# Predictions of a model fitted to DFT

We ran ML-r2SCAN+rVV10 with HSE06 band edges on the bismuth(0001)/barium fluoride (111) interface and found that its electron Schottky barrier is 3.86 eV.
We ran ML-r2SCAN+rVV10 with HSE06 band edges on the zinc(0001)/yttrium fluoride (010) interface and found that its electron Schottky barrier is 3.57 eV.
When the thallium(0001)/bismuth oxychloride (001) interface is calculated with ML-r2SCAN+rVV10 with HSE06 band edges, the electron Schottky barrier is -0.22 eV.
We ran ML-r2SCAN+rVV10 with HSE06 band edges on the ruthenium aluminide (110)/zinc gallate (001) interface and found that its electron Schottky barrier is 0.77 eV.
When the rhodium(111)/zinc tungstate (010) interface is calculated with ML-r2SCAN+rVV10 with HSE06 band edges, the electron Schottky barrier is 0.81 eV.
We ran ML-r2SCAN+rVV10 with HSE06 band edges on the chromium(110)/calcium stannate (001) interface and found that its electron Schottky barrier is 0.06 eV.
We ran ML-r2SCAN+rVV10 with HSE06 band edges on the tantalum(110)/yttrium fluoride (001) interface and found that its electron Schottky barrier is 3.51 eV.
We ran ML-r2SCAN+rVV10 with HSE06 band edges on the CuPd(110)/yttrium fluoride (111) interface and found that its electron Schottky barrier is 4.59 eV.